Output of a DFT surrogate for possibly hypothetical materials (not calculations):

Compound  Space group  System  Method  Remark  Result
cubic GaN(111)A with a Pd(100) overlayer  -  -  ML-r²SCAN+rVV10 with HSE06 band edges  this method failed a lab check  Schottky barrier Φ$_n$ 1.34 eV
Pa$_7$BiO$_{19}$  #160  temperature: 300  ML-r2SCAN  -  directionally averaged lattice thermal conductivity κ$_l$ at 300 K for a monoisotopic composition (Peierls–Boltzmann equation, r2SCAN) 2.64 W m⁻¹ K⁻¹
HfSi$_2$/GaSb(110) metal-semiconductor junction  -  -  ML-r2SCAN  -  γ$_{int}$ 0.83 J m⁻²
AgPS  #62  C$_\text{i}$ defect  an ML model of the study of a defect (r²SCAN, against HSE06's band edges)  further charges may be stable  energy of formation of the defect with the Fermi energy at the gap centre, in the growth limit that favours it 3.26 eV
Re  #194  dilute-limit Ba incorporation  ML-r2SCAN  -  impurity solution energy relative to its pure element 6.68 eV
melt-quenched amorphous Si-Ca-Ba-O-N (cation ratio Si:Ca:Ba = 70:22:8, N/(N+O) = 0.14)  -  -  ML-r²SCAN+rVV10  a learned potential made the glass  mass density ρ$_m$ 2.94 g/cm^3
VS$_2$ (110) surface  #229  -  ML-PBEsol  -  γ$_{surf}$ 0.29 J m⁻²
melt-quenched amorphous GeGaO$_x$ (Ge:Ga = 95:5)  -  -  ML-r²SCAN+rVV10  a learned potential made the glass  mass density ρ$_m$ 3.62 g/cm^3
GaSm$_3$As$_4$O$_{16}$  #82  -  ML-PBEsol  4f levels left out  predicted band gap 3.55 eV
Hf2Zr8Fe23Cu6  P2/m  (10-2) surface  ML-r2SCAN  -  γ$_{surf}$ 2.29 J m⁻²
two-layer CuC$_3$NH$_4$As  -  -  ML-r²SCAN+rVV10  this method failed a lab check  work of separation W$_{sep}$ 0.250 J m⁻²
Cr(110) on BiOCl(001) (matlockite structure)  -  -  ML-r²SCAN+rVV10 with HSE06 band edges  -  Schottky barrier Φ$_n$ -0.05 eV
MnCoSr$_2$I$_8$  #12  -  ML-r²SCAN+U  -  predicted band gap 1.42 eV
TiAlSi  #62  -  ML-r2SCAN  -  bulk resistivity at room temperature 28.6 uOhm cm
MgSiO$_3$ in contact with ML WS$_2$  -  -  ML-r²SCAN with hybrid band edges  a learned potential made the glass; this method failed a lab check  conduction band discontinuity (MgSiO$_3$ minus WS$_2$) 2.59 eV
KNbO$_3$(010) on PbZrO$_3$(001)  -  -  ML-r²SCAN+rVV10 with HSE06 band edges  -  band offset VBM(KNbO$_3$) − VBM(PbZrO$_3$) -1.92 eV
Al$_{0.9}$Zr$_{0.1}$O$_{1.55}$ in contact with 4H-SiC  -  -  ML-r²SCAN with hybrid band edges  a learned potential made the glass; this method failed a lab check  conduction band discontinuity (Al$_{0.9}$Zr$_{0.1}$O$_{1.55}$ minus 4H-SiC) 1.16 eV
BeGeN2  Pmc21  (130) surface  ML-r2SCAN  -  γ$_{surf}$ 2.17 J m⁻²
CdFeBaP  #129  -  ML-r2SCAN  -  formation energy per atom -0.58 eV per atom
Ni$_6$Mg$_6$Y  #155  -  ML-r2SCAN  -  predicted band gap 0.00 eV
CuAlSe$_2$(101) on top of CoAl(110)  -  -  ML-r²SCAN+rVV10  this method failed a lab check  W$_{sep}$ 1.61 J m⁻²
Al0.6875Ga0.3125As0.5625Sb0.4375/In0.25Al0.625Ga0.125P on AlAs(001)  -  -  ML-HSE06+SOC  this method failed a lab check  band offset CBM(In$_{0.25}$Al$_{0.625}$Ga$_{0.125}$P) − CBM(Al$_{0.6875}$Ga$_{0.3125}$As$_{0.5625}$Sb$_{0.4375}$) -0.25 eV
Ni3Al2Si  P4/mmm  -  ML-r2SCAN  -  formation energy per atom -0.58 eV per atom
P63mc GaN(10-10) on F-43m GaAs(100)  -  -  ML-r²SCAN+rVV10 with HSE06 band edges  -  band offset VBM(GaN) − VBM(GaAs) -1.57 eV
In(101) on B2O3(01−11) (trigonal boria structure)  -  -  ML-r²SCAN+rVV10 with HSE06 band edges  -  Schottky barrier Φ$_n$ 2.67 eV
amorphous Zr73Y19Mg8 oxide  -  -  ML-r²SCAN with HSE06's shift  a learned potential made the glass; this method failed a lab check  predicted optical band gap (Tauc) 5.19 eV
AgNaSe$_2$ (221) surface  #66  -  ML-r2SCAN  -  work function Φ 4.82 eV
melt-quenched amorphous Ge-Y-Ta-O-N (cation ratio Ge:Y:Ta = 43:36:21, N/(N+O) = 0.21)  -  -  ML-r2SCAN  a learned potential made the glass  energy of formation (E$_{form}$) -2.48 eV per atom
wurtzite-stannite MgCu$_2$SiS$_4$  -  P$_\text{S}$ defect, growth conditions giving the lowest defect formation energy  ML-r²SCAN with HSE06 band edges  further charges may be stable  defect formation energy E^f for a mid-gap Fermi level 0.85 eV
Bi$_2$Pb$_5$S$_8$  #164  -  ML-r²SCAN+rVV10  -  average electron effective mass 0.256 m0
MgSe/In0.875Ga0.125As on InP(001)  -  -  ML-HSE06+SOC  this method failed a lab check  band offset VBM(MgSe) − VBM(In$_{0.875}$Ga$_{0.125}$As) -1.87 eV
KNbO$_3$/LaSc$_{0.75}$Al$_{0.25}$O$_3$ heterojunction, coherently strained to (001)-oriented GdScO$_3$  -  -  an ML model of a dielectric-dependent hybrid+SOC  this method failed a lab check  band offset VBM(KNbO$_3$) − VBM(LaAl$_{0.25}$Sc$_{0.75}$O$_3$) 0.03 eV